A fitted model's guesses (not calculations).

1. Ca2Pb3O8 in P63mc: ML-HSE06 estimated band gap Eg 2.34 eV
2. Mg2ZnTe3O12 in I4/m: ML-GW (G₀W₀@r2SCAN) estimated band gap Eg 4.19 eV
3. O5SeV in P4/n: ML-HSE06 estimated band gap Eg 3.50 eV
4. AlCu2Mo4O16Tl3 in I-42d: ML-HSE06 estimated band gap Eg 2.91 eV
5. Ga2Sb2Te5 in C2/m: ML-HSE06 estimated band gap Eg 0.04 eV
6. monoclinic F6Na3Sc: ML-HSE06 estimated band gap Eg 9.54 eV
7. AgInS3TeZn2 in Pmn2_1: ML-HSE06 estimated band gap Eg 1.79 eV
8. B4Ba2O11Y2 in I222: ML-evGW0 estimated band gap Eg 7.62 eV
9. CaPbTe2 in I41/amd: ML-HSE06 estimated band gap Eg 1.78 eV
10. Al3MgP5Si in P2_1: ML-HSE06 estimated band gap Eg 2.48 eV
11. Te4S5 in P21/m: ML-HSE06 estimated band gap Eg 0.26 eV
12. CaCuO7P2 in Cm: ML-HSE06 estimated band gap Eg 4.23 eV
13. Na2Zn2Si2GeS6 in P-1: ML-HSE06 estimated band gap Eg 2.61 eV
14. BiK4La2P3Rb2 in P1: ML-HSE06 estimated band gap Eg 1.27 eV
15. Ca3FeN8Nb3 in R-3m: ML-HSE06 estimated band gap Eg 0.78 eV
16. NbO6SiY in Pmm2: ML-HSE06 estimated band gap Eg 4.41 eV
17. Mn3O8Ti in P2: ML-HSE06 estimated band gap Eg 2.51 eV
18. AcCa6N16O21P15 in P-1: ML-HSE06 estimated band gap Eg 6.33 eV
19. CoSiSeO5 in P-1: ML-G0W0 with spin-orbit coupling estimated band gap Eg 4.59 eV
20. Cd4N5PmTh in P2_1/c: ML-HSE06 (remark: 4f levels left out) estimated band gap Eg 1.35 eV
21. Cs2La3HfSe3Cl2F7 in P-1: ML-DD-RSH-CAM with spin-orbit coupling estimated band gap Eg 4.40 eV
22. F2OTc in Pnna: ML-HSE06 estimated band gap Eg 2.55 eV
23. La2Cu2Au in P-4m2: ML-HSE06 estimated band gap Eg 0.00 eV
24. Na3AlV2O8 in P-3m1: ML-HSE06 estimated band gap Eg 4.88 eV
25. PtSeO in P-6: ML-HSE06 estimated band gap Eg 1.24 eV
26. Sr2GeBr8 in C2/m: ML-HSE06 estimated band gap Eg 2.16 eV
27. AgBi8Ga16O48Sc7 in P-1: ML-G0W0 with spin-orbit coupling estimated band gap Eg 2.18 eV
28. CaV4(PO4)4 in P1: ML-HSE06 estimated band gap Eg 2.00 eV
29. Li2Ho4Ag8As3 in P-3m1: ML-HSE06 (remark: 4f levels left out) estimated band gap Eg 0.00 eV
30. Br3Cl7CsK3Mg3 in I4/mmm: ML-HSE06 estimated band gap Eg 5.53 eV
31. CaO7Pt3 in R-3: ML-HSE06 estimated band gap Eg 3.33 eV
32. DyFe3O12Sc4 in P3_121: ML-HSE06 (remark: 4f levels left out) estimated band gap Eg 3.77 eV